A fitted model's guesses for known or invented materials (not simulated directly)

ML-r²SCAN+rVV10 run on orthorhombic C₁₂H₈Br₂O [#37] finished: cohesive energy (E_coh) = 5.10 eV per atom
ML-r²SCAN+rVV10 run on ScMoSbO6 [Pna21] finished: cohesive energy (E_coh) = 5.80 eV per atom
ML-r2SCAN meta-GGA run on Fe4Ni4Pd5 [I4/m] finished: cohesive energy (E_coh) = 4.54 eV per atom
ML-r2SCAN meta-GGA run on CaSc2Os [Cmcm] finished: cohesive energy (E_coh) = 4.75 eV per atom
ML-r2SCAN meta-GGA run on hexagonal intermetallic Al₅Ni₃ [#193] finished: cohesive energy (E_coh) = 4.36 eV per atom
ML-r2SCAN meta-GGA run on tetragonal intermetallic VNb₂Mo₃ [#123] finished: cohesive energy (E_coh) = 5.85 eV per atom
ML-r²SCAN+rVV10 run on monoclinic sodium yttrium selenide Na₅YSe₄ [#12] finished: cohesive energy (E_coh) = 3.61 eV per atom
ML-r²SCAN+rVV10 run on monoclinic In₃Sb₂P [#9] finished: cohesive energy (E_coh) = 3.06 eV per atom
ML-r2SCAN meta-GGA run on tetragonal palladium platinum silicide PdPtSi₄ [#141] finished: cohesive energy (E_coh) = 5.09 eV per atom
ML-r2SCAN meta-GGA run on cubic ordered CoIn₀.₅Ga₀.₅ [#216] finished: cohesive energy (E_coh) = 3.57 eV per atom
ML-r²SCAN+rVV10 run on monoclinic Mg₂Zn₂SSe₃ [#5] finished: cohesive energy (E_coh) = 3.45 eV per atom
ML-r2SCAN meta-GGA run on cubic silver mercury silicide AgHgSi [#216] finished: cohesive energy (E_coh) = 2.29 eV per atom
ML-r²SCAN+rVV10 run on triclinic C₁₇H₁₁Br₃Nb₂O₃ [#2] finished: cohesive energy (E_coh) = 5.43 eV per atom
ML-r2SCAN meta-GGA run on monoclinic intermetallic Au₆Ga₂Zn [#12] finished: cohesive energy (E_coh) = 3.15 eV per atom
ML-r²SCAN+rVV10 run on monoclinic C₁₂H₁₆O₃S [#4] finished: cohesive energy (E_coh) = 4.64 eV per atom
ML-r2SCAN meta-GGA run on tetragonal Rh₅Al₂GeBe₂ [#127] finished: cohesive energy (E_coh) = 5.45 eV per atom
ML-r²SCAN+rVV10 run on orthorhombic HoAsTe [#62] finished: cohesive energy (E_coh) = 4.69 eV per atom
ML-r2SCAN meta-GGA run on orthorhombic intermetallic Zr₃Ta₂Al₃ [#38] finished: cohesive energy (E_coh) = 5.86 eV per atom
ML-r2SCAN meta-GGA run on rhombohedral Sc₈CuAs₃Te₄ [#166] finished: cohesive energy (E_coh) = 4.70 eV per atom
ML-r2SCAN meta-GGA run on rhombohedral Ag₂Si₃OF₁₂ [#166] finished: cohesive energy (E_coh) = 4.74 eV per atom
ML-r2SCAN meta-GGA run on monoclinic Y₂O₂(CO₃) [#7] finished: cohesive energy (E_coh) = 6.88 eV per atom
ML-r2SCAN meta-GGA run on cubic Th₈C₇O [#225] finished: cohesive energy (E_coh) = 7.26 eV per atom
ML-r2SCAN meta-GGA run on tetragonal intermetallic CaIn₂Zn₄ [#82] finished: cohesive energy (E_coh) = 2.01 eV per atom
ML-r²SCAN+rVV10 run on trigonal intermetallic Ba₁₂PtAu₅ [#164] finished: cohesive energy (E_coh) = 3.42 eV per atom
ML-r2SCAN meta-GGA run on monoclinic cerium tin oxide CeSnO₄ [#13] finished: cohesive energy (E_coh) = 5.84 eV per atom
ML-r2SCAN meta-GGA run on cubic Ba₂Y₂Al₃Pt₂Au₃ [#195] finished: cohesive energy (E_coh) = 4.63 eV per atom
ML-r²SCAN+rVV10 run on C30H28F4P12O6 [P-1] finished: cohesive energy (E_coh) = 4.88 eV per atom
ML-r2SCAN meta-GGA run on tetragonal intermetallic MnPtBi [#139] finished: cohesive energy (E_coh) = 4.04 eV per atom
ML-r²SCAN+rVV10 run on triclinic Cs₉NpTe₂Br₁₀ [#2] finished: cohesive energy (E_coh) = 3.21 eV per atom
ML-r2SCAN meta-GGA run on tetragonal intermetallic Ba₃Mg₂ [#123] finished: cohesive energy (E_coh) = 1.89 eV per atom
ML-r2SCAN meta-GGA run on Ca3BN3 [P-1] finished: cohesive energy (E_coh) = 5.09 eV per atom
ML-r2SCAN meta-GGA run on PbCrInS4 [C2/m] finished: cohesive energy (E_coh) = 3.68 eV per atom